Properties predicted by machine learning for materials that may not exist (not calculations):

GaAl$_{2}$As$_{3}$ (Cc), Al interstitial migration, ion charge: 2, path: the easiest / ML-r²SCAN on a learned potential's paths / migration barrier: 1.02 eV